At the ML model of the study of adsorption in HSE06+D4 (starting from r2SCAN's structures) level, the (0001) Ta12TlGe3B6In6 surface (space group P-62m, #189) shows an O adsorption energy (HSE06+D4) of 1.2 eV.
According to ML-DFT-r2SCAN, a Zn3Cu/a-ZrO2 stack (remark: a learned potential made the glass) has a rigid work of separation of 0.9 J/m^2.
At the ML-DFT-HSE06 level, the (11-22) Mn2NbB3W2O12 surface (space group P-3c1, #165) (from the bulk band edges) shows an E_vac − E_VBM of 5.2 eV.
At the ML model of the study of a defect (r2SCAN, against HSE06's band edges) level, interstitial Ga in CuGe2P3 (space group Cc) (remark: further charges may be stable) shows a defect formation energy (DFE) with E_F at the center of the band gap, under defect-favoring growth conditions of 3.3 eV.